Estimates for ideal, clean interfaces

| crystal | theory | remark | work of separation [J/m²] |
|---|---|---|---|
| Pd(001) deposited on V-terminated VB2(0001) | surrogate r²SCAN+rVV10 | this method has passed no lab check, and failed one on pairs that react | 5.62 |
| Pnma NiSi(001)/I4/mcm Ta2B(101) interface | surrogate r²SCAN+rVV10 | - | 4.58 |
| P6/mmm YSi2(10-10)/P-6m2 MoC(10-10) interface | surrogate r²SCAN+rVV10 | - | 3.52 |
| I4/mcm Fe2B(001)/Cmcm ZrSi2(010) interface | surrogate r²SCAN+rVV10 | - | 5.05 |
| Fm-3m PtIn2(110)/P63/mmc Ho(10-11) interface | surrogate r²SCAN+rVV10 | - | 2.74 |
| I4/mcm Mo5Si3(101)/R-3m LiPb(01-12) interface | surrogate r²SCAN+rVV10 | - | 1.86 |
| Al(111) deposited on NiGe(111) | surrogate r²SCAN+rVV10 | this method has passed no lab check, and failed one on pairs that react | 2.08 |
| P-3m1 Ta2C(01-11) on Fm-3m ThN(111) | surrogate r²SCAN+rVV10 | - | 3.01 |
| P63/mcm Y5Ge3(10-10)/Pmn21 WTe2(001) interface | surrogate r²SCAN+rVV10 | - | 1.47 |
| P63/mmc Ru(0001) on P6422 TaSi2(10-10) | surrogate r²SCAN+rVV10 | - | 4.24 |
| Pm-3m PdCu3(100)/Fd-3m LiZn(111) interface | surrogate r²SCAN+rVV10 | - | 2.53 |
| Fm-3m NbN(100)/P63/mmc Pm(0001) interface | surrogate r²SCAN+rVV10 | - | 2.34 |
| Pm-3m TiRu(110)/Fd-3m SrPd2(100) interface | surrogate r²SCAN+rVV10 | - | 3.01 |
| Pm-3m Cu3Au(111) on Fm-3m BaF2(111) | surrogate r²SCAN+rVV10 | this method failed a lab check: work of separation | 0.47 |
| Fm-3m Ni(100)/Immm Rb2PtS2(011) interface | surrogate r²SCAN+rVV10 | this method failed a lab check: work of separation | 1.21 |
| Pm-3m RuAl(100)/F-43m InSb(110) interface | surrogate r²SCAN+rVV10 | this method failed a lab check: work of separation | 3.09 |
| Pnma LaLuO3(100)/Cc BiScO3(010) interface | surrogate r²SCAN+rVV10 | - | 2.44 |
| Fd-3m ZnAl2O4(111)/Cmcm Ta3N5(001) interface | surrogate r²SCAN+rVV10 | - | 2.79 |
| P6/mmm NbB2(10-11)/C2/m BaBiO3(010) interface | surrogate r²SCAN+rVV10 | this method failed a lab check: work of separation | 2.57 |
| Pm-3m ScRh3(111)/P6222 NbSi2(0001) interface | surrogate r²SCAN+rVV10 | - | 4.84 |
| R-3m Bi2Te2Se(0001)/Fd-3m C(111) interface | surrogate r²SCAN+rVV10 | - | 1 |
| P63/mmc Nb2GaC(10-10)/Pnma SnS(100) interface | surrogate r²SCAN+rVV10 | this method failed a lab check: work of separation | 0.9 |
| Pm-3m YPd3(111) on Pm-3m SrHg(110) | surrogate r²SCAN+rVV10 | - | 2.02 |
| C2/m Pt3Si(110)/R-3 CrBr3(0001) interface | surrogate r²SCAN+rVV10 | this method failed a lab check: work of separation | 0.43 |
| Mo(110) deposited on C49-structured TiSi2(010) | surrogate r²SCAN+rVV10 | this method has passed no lab check, and failed one on pairs that react | 4.37 |
| P213 RhSi(100) on F-43m ThNiSn(100) | surrogate r²SCAN+rVV10 | this method failed a lab check: work of separation | 3.03 |
| Cmcm Fe3Al2Si4(010)/Pm-3m YbHg(110) interface | surrogate r²SCAN+rVV10 | - | 2.58 |
| P4/mmm TiAlN2(001) [rock salt (100)]/P63/mcm Ti5Si3(10-10) interface | surrogate r²SCAN+rVV10 | - | 3.48 |
| P6/mmm TiB2(10-12) on F-43m HoNiSb(110) | surrogate r²SCAN+rVV10 | this method failed a lab check: work of separation | 2.86 |
| Fm-3m La(111)/P213 PtAl(110) interface | surrogate r²SCAN+rVV10 | - | 3.19 |
| Pnma TiSi(110)/F-43m InP(110) interface | surrogate r²SCAN+rVV10 | this method failed a lab check: work of separation | 1.53 |
| P-62m Pt2Ge(10-10)/R-3m GeSb2Te4(0001) interface | surrogate r²SCAN+rVV10 | this method failed a lab check: work of separation | 1.07 |